These calculated values have been blurred a little, so none is exact.

Result for antisite O on the N sublattice adjacent to antisite O on the N sublattice in sinoite (Si2N2O) (remark: the host may rearrange around O_N–O_N(0); the host may rearrange around O_N–O_N(-1)), approximate HSE06 level, acceptor level (-/0) below Ec: 1.43 eV.
We report the approximate r2SCAN+rVV10 with HSE06 band edges valence-band offset (film minus the substrate) for a film of BaAu2P4 (001) on t-ZrO2 (100) as 2.3 eV.
Note that the approximate r²SCAN association energy for (N_O–Ta_Hf)^{+} from N_O^{0} + Ta_Hf^{+} (energy cost of separating the pair) for a Ta dopant on a Hf site adjacent to a N dopant on an O site in ferroelectric orthorhombic HfO2 is 0.42 eV.
For a system consisting of an interstitial H atom adjacent to a Li dopant on a Be site in wurtzite BeO, the approximate PBE0 transition level (2-/0) above Ev is about 7.27 eV.
For the cobalt monosilicide (100)/diplatinum silicide (100) interface, the work of interfacial separation at the approximate r2SCAN+rVV10 level of theory is about 2.2 J/m2.
In this work, the highest TS energy among impurity hops for O migration by the vacancy mechanism in AlN (P63mc, wurtzite, on N's site, paired with a vacancy of N, charge +2) (remark: The guest and the vacancy have formal charges of one sign, so they may repel, and be kept together only by the definition) at the approximate HSE06 level is 4.49 eV.
Turning to substitutional Te adjacent to substitutional Bi in diamond cubic Si (Fd-3m), the approximate HSE06 metastable triple donor level (2+/3+) above Ev amounts to 0.6 eV.
In this work, the energy of partitioning from GaAs into In0.25Ga0.75As for Mg in place of Ga or In at the interface of In0.25Ga0.75As on GaAs(001) (1.56×10¹⁴ per cm²) at the approximate HSE06 level is about -0.32 eV.
The approximate r²SCAN data give the unrelaxed W_sep for crystalline Hf3ZrN4 on top of amorphous zirconia, with 2 interfacial O atoms per nm² (remark: a learned potential made the glass) as about 5.0 J/m2.
The entry for a-Ti0.50Si0.50/Si contact sample 1 with interstitial Sb in the film (site 2, neighbors: 3 Ti, 6 Si) records the approximate r2SCAN (Ansatz, unrelaxed) E_seg relative to the bulk as about 5.13 eV.
For a system consisting of zinc oxide (10-10) contacted by dititanium nitride (remark: this method failed its lab check), the approximate r2SCAN with HSE06 band edges φBp is 2.3 eV.
Approximate r²SCAN predicts the metastable acceptor level (-/0) above Ev for an interstitial H atom adjacent to a Ti dopant on a Hf site in monoclinic HfO2 to be about 3.62 eV.
[approximate r2SCAN+rVV10 with HSE06 band edges] The conduction-band offset (top layer minus the bottom layer) for the 2D heterostructure bismuth tellurobromide/bismuth triiodide is about -0.85 eV.
